- Li12H17I2N2O10 (P-1): ML-r2SCAN + spin-orbit coupling valence-band linear Rashba/Dresselhaus spin-splitting coefficient 0.0000 eV Å
- BaLiCl3 (Cmc21): ML-r2SCAN + spin-orbit coupling valence-band linear Rashba/Dresselhaus spin-splitting coefficient 0.0915 eV Å
- Na4GeO4 (P21/c): ML-r2SCAN + spin-orbit coupling valence-band linear Rashba/Dresselhaus spin-splitting coefficient 0.0000 eV Å
- Co3As2O6 (Pbam): ML-r2SCAN + spin-orbit coupling valence-band linear Rashba/Dresselhaus spin-splitting coefficient 0.0000 eV Å
- K2Ag2SiS4 (C2/c): ML-r2SCAN + spin-orbit coupling valence-band linear Rashba/Dresselhaus spin-splitting coefficient 0.0000 eV Å
- Hg3In2Se6 (R3): ML-r2SCAN + spin-orbit coupling valence-band linear Rashba/Dresselhaus spin-splitting coefficient 0.2410 eV Å
- NaAsS2 (C2/c): ML-r2SCAN + spin-orbit coupling valence-band linear Rashba/Dresselhaus spin-splitting coefficient 0.0000 eV Å
- Si6Na11NO (C2/c): ML-r2SCAN + spin-orbit coupling valence-band linear Rashba/Dresselhaus spin-splitting coefficient 0.0000 eV Å
- LiBiMgO4 (Imma): ML-r2SCAN + spin-orbit coupling valence-band linear Rashba/Dresselhaus spin-splitting coefficient 0.0000 eV Å
- CuAuBr4 (C2/c): ML-r2SCAN + spin-orbit coupling valence-band linear Rashba/Dresselhaus spin-splitting coefficient 0.0000 eV Å
- LaScTiO5 (C2/c): ML-r2SCAN + spin-orbit coupling valence-band linear Rashba/Dresselhaus spin-splitting coefficient 0.0000 eV Å
- Ba2AlBiO6 (R-3): ML-r2SCAN + spin-orbit coupling valence-band linear Rashba/Dresselhaus spin-splitting coefficient 0.0000 eV Å
- CdAu2O4 (I-42m): ML-r2SCAN + spin-orbit coupling valence-band linear Rashba/Dresselhaus spin-splitting coefficient 0.1867 eV Å
- Ra2TmBiO6 (Fm-3m): ML-r2SCAN + spin-orbit coupling valence-band linear Rashba/Dresselhaus spin-splitting coefficient 0.0000 eV Å
- CsRbSiSSe2 (C2/m): ML-r2SCAN + spin-orbit coupling valence-band linear Rashba/Dresselhaus spin-splitting coefficient 0.0000 eV Å
- Cd16H18Cl2N2OMg (P-1): ML-r2SCAN + spin-orbit coupling valence-band linear Rashba/Dresselhaus spin-splitting coefficient 0.0000 eV Å
- Pb5Ta4O15 (P-3c1): ML-r2SCAN + spin-orbit coupling valence-band linear Rashba/Dresselhaus spin-splitting coefficient 0.0000 eV Å
- LiAlSb4 (Pnma): ML-r2SCAN + spin-orbit coupling valence-band linear Rashba/Dresselhaus spin-splitting coefficient 0.0000 eV Å
- Hf3Sn2Se10 (I4): ML-r2SCAN + spin-orbit coupling valence-band linear Rashba/Dresselhaus spin-splitting coefficient 0.1805 eV Å
- K2TiSe3 (P21/m): ML-r2SCAN + spin-orbit coupling valence-band linear Rashba/Dresselhaus spin-splitting coefficient 0.0000 eV Å
- Fr5ICl4 (C2/m): ML-r2SCAN + spin-orbit coupling valence-band linear Rashba/Dresselhaus spin-splitting coefficient 0.0000 eV Å
- Pb2HgO2Cl2 (C2/m): ML-r2SCAN + spin-orbit coupling valence-band linear Rashba/Dresselhaus spin-splitting coefficient 0.0000 eV Å
- LaCuSiSeS2 (Pm): ML-r2SCAN + spin-orbit coupling valence-band linear Rashba/Dresselhaus spin-splitting coefficient 0.1204 eV Å
- Tm2Ga3BiI8Cl4 (C2/c): ML-r2SCAN + spin-orbit coupling valence-band linear Rashba/Dresselhaus spin-splitting coefficient 0.0000 eV Å
- BaAgPSe3 (P21/m): ML-r2SCAN + spin-orbit coupling valence-band linear Rashba/Dresselhaus spin-splitting coefficient 0.0000 eV Å
- Sr3GeO4 (P21/m): ML-r2SCAN + spin-orbit coupling valence-band linear Rashba/Dresselhaus spin-splitting coefficient 0.0000 eV Å
- K7Ta2Al7AgSe18 (P-1): ML-r2SCAN + spin-orbit coupling valence-band linear Rashba/Dresselhaus spin-splitting coefficient 0.0000 eV Å
- Si16H13SbO (P-1): ML-r2SCAN + spin-orbit coupling valence-band linear Rashba/Dresselhaus spin-splitting coefficient 0.0000 eV Å
- Ba2LaAlSe5 (Cmc21): ML-r2SCAN + spin-orbit coupling valence-band linear Rashba/Dresselhaus spin-splitting coefficient 0.0911 eV Å
- Ba2BiSbO6 (P21/c): ML-r2SCAN + spin-orbit coupling valence-band linear Rashba/Dresselhaus spin-splitting coefficient 0.0000 eV Å
- C16H16F3NO4 (P-1): ML-r2SCAN + spin-orbit coupling valence-band linear Rashba/Dresselhaus spin-splitting coefficient 0.0000 eV Å
- CsMg2Ga5S8O2 (P-1): ML-r2SCAN + spin-orbit coupling valence-band linear Rashba/Dresselhaus spin-splitting coefficient 0.0000 eV Å